tetragonal Ga2In2Ni2Pd [P4/m] by ML-r2SCAN => ħω_p (r²SCAN) 5.5 eV
Al0.125Ga0.875P0.375Sb0.625/In0.3125Ga0.6875As0.4375P0.5625, pseudomorphic on In0.425Ga0.575As(001) by ML-HSE06 + SOC (remark: this method failed a lab check) => conduction-band offset (In0.3125Ga0.6875As0.4375P0.5625 minus Al0.125Ga0.875P0.375Sb0.625) -0.4 eV
amorphous SiO2/HfO2 stack with an oxide layer whose cations are 75% gallium and 25% scandium by ML-r2SCAN (remark: a learned potential made the glass; this method failed a lab check; the HfO2 is largely crystalline) => Vt shift 0.05 V
tetragonal Mg3Mn2O5 [P42/m] by ML-r²SCAN+U => shear modulus G 98 GPa
monoclinic FeNbTaTi [Cm] by ML-r2SCAN => ωp 3.9 eV
tetragonal ordered Sr0.75Ca0.25Zn(111) [P4/mmm] by ML-r2SCAN => specific surface energy 0.6 J/m^2
MnSi on InAlAs2(001) by ML-r²SCAN with HSE06 band edges (remark: this method failed a lab check) => n-type Schottky barrier height 0.5 eV
orthorhombic Al2IrSb9(001) [P21212] by ML-r²SCAN+rVV10 => work function Φ 4.6 eV